Estimated by a model fitted to DFT

ML-estimated r2SCAN+rVV10 gives the rhombohedral LaAlO₃(112̄0)/SrTiO₃(110) interface an interface separation energy of 3.68 J/m².
ML-estimated r2SCAN+rVV10 predicts that P63/mmc Ti3Al(10-10) on P63/mmc C(0001) has an interface separation energy of 1.44 J/m².
ML-estimated r2SCAN+rVV10 predicts that the Bi₃Se₄(0001)/Ti(0001) interface has an interface separation energy of 3.24 J/m².
ML-estimated r2SCAN+rVV10 gives Pm-3m NbIr3(110) on I4/mmm Na3PaF8(110) (remark: this method failed a lab check: work of separation) an interface separation energy of 0.86 J/m².